Learned estimates of DFT results for known or invented materials (not first-principles results).

Within ML-DFT-r2SCAN, ordered Na1.5Li0.5TiO3 [C2/m] (remark: without LO-TO splitting) is found to have a highest optical phonon frequency at Γ of 662 cm⁻¹.